# ML estimates for possibly hypothetical materials

ML-DFT-r2SCAN run on Ga2In16Zn3NbLa18 in Cmcm, (0 1 0) face finished: surface energy = 0.84 J/m2